# Machine-learning estimates for possibly hypothetical materials (not first-principles results)

Task: estimate the ML-r²SCAN result for the (13-1) surface of C20H22O4 (space group C2).
Answer: filled surface states above valence top 0.223 eV